Surrogate-model predictions

Task: estimate the surrogate r²SCAN+rVV10 result for the hexagonal Hf5Ge3(10-10)/hexagonal tungsten disulfide (0001) interface (remark: this method failed a lab check: work of separation).
Answer: interfacial work of separation 1.7 J/m^2

Q: What does surrogate r²SCAN+rVV10 give for tantalum pentoxide (111) covered by barium(110) (remark: this method failed a lab check: a work of adhesion's change between two substrates)?
A: The interfacial work of separation is 1.6 J/m^2.

Task: estimate the surrogate r²SCAN+rVV10 result for the tetragonal cobalt distannide (101)/orthorhombic vanadium monoboride (111) interface.
Answer: interfacial work of separation 2.7 J/m^2

Q: What does surrogate r²SCAN+rVV10 give for the tetragonal diiron boride (101)/tetragonal thorium oxytelluride (001) interface (remark: this method failed a lab check: work of separation)?
A: The interfacial work of separation is 1.1 J/m^2.

Q: What does surrogate r²SCAN+rVV10 give for the orthorhombic ScAlN2(010) [wurtzite (10-10)]/cubic cadmium fluoride (111) interface?
A: The interfacial work of separation is 1.8 J/m^2.

Q: What does surrogate r²SCAN+rVV10 give for the AlB2-type yttrium disilicide (11-20)/cubic LaCd(110) interface?
A: The interfacial work of separation is 2 J/m^2.

Q: What does surrogate r²SCAN+rVV10 give for the hexagonal tantalum diboride (10-11)/cubic xenon(111) interface (remark: this method failed a lab check: work of separation)?
A: The interfacial work of separation is 0.3 J/m^2.

Q: What does surrogate r²SCAN+rVV10 give for yttrium fluoride (010) covered by calcium(001) (remark: this method failed a lab check: a work of adhesion's change between two substrates)?
A: The interfacial work of separation is 0.7 J/m^2.

Task: estimate the surrogate r²SCAN+rVV10 result for Ta-terminated tungsten carbide-type tantalum nitride (0001) covered by aluminum(111) (remark: this method has passed no lab check, and failed one on pairs that react).
Answer: interfacial work of separation 4.4 J/m^2

Q: What does surrogate r²SCAN+rVV10 give for the hexagonal holmium(10-10)/orthorhombic GaO2H(100) interface (remark: this method failed a lab check: work of separation)?
A: The interfacial work of separation is 2.5 J/m^2.

Q: What does surrogate r²SCAN+rVV10 give for Pm-3m LuMg(110) on I4/mcm Nb5Ge3(101)?
A: The interfacial work of separation is 3.1 J/m^2.

Task: estimate the surrogate r²SCAN+rVV10 result for Pnma CaTiO3(001) on Ia-3 Y2O3(110).
Answer: interfacial work of separation 1.4 J/m^2

Q: What does surrogate r²SCAN+rVV10 give for the tantalum nitride (11-20) (P-62m)/trigonal silver subfluoride (10-10) interface?
A: The interfacial work of separation is 1.2 J/m^2.

Q: What does surrogate r²SCAN+rVV10 give for the cubic yttrium dodecaboride (111)/tetragonal iron platinum (001) interface?
A: The interfacial work of separation is 6.2 J/m^2.

Q: What does surrogate r²SCAN+rVV10 give for the tetragonal zirconium trialuminide (001)/hexagonal scandium diboride (11-20) interface?
A: The interfacial work of separation is 3.1 J/m^2.

Task: estimate the surrogate r²SCAN+rVV10 result for tungsten trioxide (001) covered by titanium nitride (001) (remark: this method failed a lab check: a work of adhesion's change between two substrates).
Answer: interfacial work of separation 1.3 J/m^2